These calculated values have been blurred a little, so none is exact

Substitutional N on the O site next to one Cu atom in an interstitial position in α-Al2O3 (R-3c) was studied in approximate HSE06 (remark: the host may rearrange around N_O–Cu_i(-2)), where its ε(0/-2) above the valence band maximum equals 7.22 eV.
A nearest-neighbor pair of Ta substituting for Hf and Si substituting for Hf in HfO2 (Pca21) was studied in approximate HSE06, where its transition level above valence band (+2/+1) equals 1.07 eV.
Within approximate HSE06, the Mg_Sc-V_O complex in cubic Sc2O3 (Ia-3) is found to have a transition level above valence band (+1/0) of 3.62 eV.
Within approximate HSE06, the La_Ca-La_Ca complex in fluorite CaF2 is found to have a E(+1/0) − E_VBM of 8.08 eV.
Within approximate HSE06, N on O's site next to N on O's site in alpha-quartz GeO2 is found to have a thermodynamic +1/0 level above the valence band of 3.36 eV.
Within approximate HSE06, substitutional Ti on the Hf site next to Sc occupying one Hf site in HfZrO4 (Pc) (an ordered alloy) (remark: the host may rearrange around Sc_Hf–Ti_Hf(+1); the host may rearrange around Sc_Hf–Ti_Hf(+2)) is found to have a +2/+1 charge-state transition energy above the VBM of 0.69 eV.
As substituting for N and the V_Ga defect on neighbouring sites in hexagonal GaN was studied in approximate HSE06 (remark: As_N–v_Ga can rearrange into a lower defect), where its transition level above valence band (-2/-3) equals 2.98 eV.
Within approximate HSE06, Si on the Ga sublattice paired with a single H interstitial at nearest-neighbour distance in β-Ga2O3 is found to have a ε(+2/0) − E_V of 3.79 eV.
Within approximate HSE06, Sb substituting for Si as a nearest neighbour of interstitial N in diamond cubic Si (Fd-3m) is found to have a +2/+1 level, VBM-referenced of 0.71 eV.
Substitutional molybdenum on the indium sublattice next to interstitial fluorine in bixbyite In2O3 was studied in approximate HSE06 (remark: Mo_In–F_i(+2) is lower with its parts further apart), where its thermodynamic +2/+1 level above the valence band equals 2.38 eV.
Within approximate HSE06, N on O's site next to Zr on Si's site in α-quartz SiO2 is found to have a location of ε(+2/+1) above the valence band edge of 1.45 eV.
Within approximate HSE06, Ag on Zn's site next to a vacancy of Zn in wurtzite ZnO (P63mc) is found to have a transition level above valence band (-2/-3) of 2.29 eV.
A complex of fluorine at a carbon site and a F_i interstitial in 4H-SiC was studied in approximate HSE06, where its ε(+1/0) above the valence band maximum equals 2.29 eV.
The Si_Ga-V_In pair in In0.5Ga0.5As, with In and Ga in alternate (001) planes (the real alloy is mostly random) was studied in approximate HSE06 (remark: Si_Ga–v_In(-1) can rearrange into a lower defect; Si_Ga–v_In can rearrange into a lower defect), where its 0/-1 level relative to the VBM equals 0.48 eV.
Cd in place of one Al atom in wurtzite AlN was studied in approximate HSE06, where its 0/-1 charge-state transition energy above the VBM equals 1.03 eV.